Properties predicted by machine learning for possibly hypothetical materials (not first-principles results).

ML-r2SCAN+rVV10 run on GaInMgSiAs₂P₂ [P1, no. 1], (011̄) surface plane finished: ionization potential = 5.44 eV
ML-DFT (r2SCAN) run on ScCa₃N₃ [P6₃/m, no. 176], (101̄0) surface plane finished: ionization potential = 2.95 eV
ML-r2SCAN+U+rVV10 run on VTaO₅ [P4/n, no. 85], (100) surface plane finished: ionization potential = 8.37 eV
ML-r2SCAN+rVV10 run on MgZn4Se5 [I-4m2], (116) surface finished: ionization potential = 6.09 eV
ML-r2SCAN+rVV10 run on Ga₉LuSiO₁₇ [P2₁/c, no. 14], (102̄) surface plane finished: ionization potential = 7.33 eV
ML-DFT (r2SCAN) run on Sn₃Ti₁₀O₂₆ [P2/c, no. 13], (010) surface plane finished: ionization potential = 7.70 eV
ML-DFT (r2SCAN) run on HfSi₄Te₂O₂ [C2/m, no. 12], (101̄) surface plane finished: ionization potential = 4.96 eV
ML-DFT (r2SCAN) run on Ta₂BaO₆ [P3̄1m, no. 162], (213̄1) surface plane finished: ionization potential = 7.10 eV
ML-DFT (r2SCAN) run on ScLa₇O₁₂ [R3̄, no. 148], (101̄0) surface plane finished: ionization potential = 4.24 eV
ML-r2SCAN+rVV10 run on half-Heusler BiNiGd, (110) surface plane finished: ionization potential = 3.67 eV
ML-DFT (r2SCAN) run on Ba₂SiO₄ [P4̄2m, no. 111], (001) surface plane finished: ionization potential = 3.63 eV
ML-r2SCAN+D4 run on Sn₃S₂Cl₂ [C2/m, no. 12], (201̄) surface plane finished: ionization potential = 5.17 eV
ML-r2SCAN+rVV10 run on CaTe [R3̄m, no. 166], (0001) surface plane finished: ionization potential = 5.69 eV
ML-r2SCAN+rVV10 run on MoTeSe [Cm, no. 8], (100) surface plane finished: ionization potential = 5.16 eV
ML-DFT (r2SCAN) run on Nb₃B₂As₅O₂₀ [P1̄, no. 2], (001) surface plane finished: ionization potential = 7.24 eV
ML-DFT (r2SCAN) run on Gd₃SiO₅P [Cmc2₁, no. 36], (110) surface plane finished: ionization potential = 3.87 eV
ML-DFT (r2SCAN) run on Li6NpO6 [R-3m], (01-12) surface finished: ionization potential = 4.24 eV
ML-r2SCAN+U run on CoAl2O4 [Pnma], (001) surface finished: ionization potential = 5.95 eV
ML-r2SCAN+rVV10 run on GaMg₂AsN₄ [Pmmn, no. 59], (113) surface plane finished: ionization potential = 4.81 eV
ML-r2SCAN+rVV10 run on Sr₂GeO₄ [P2₁/m, no. 11], (101̄) surface plane finished: ionization potential = 4.96 eV
ML-DFT (r2SCAN) run on GaBa₂KO₄ [Pnma, no. 62], (001) surface plane finished: ionization potential = 3.49 eV
ML-DFT (r2SCAN) run on YLiO₂ [I4₁/amd, no. 141], (001) surface plane finished: ionization potential = 4.38 eV
ML-DFT (r2SCAN) run on Zn4OS3 [R3m], (11-20) surface finished: ionization potential = 6.24 eV
ML-r2SCAN+rVV10 run on YSCl [R3̄m, no. 166], (0001) surface plane finished: ionization potential = 7.35 eV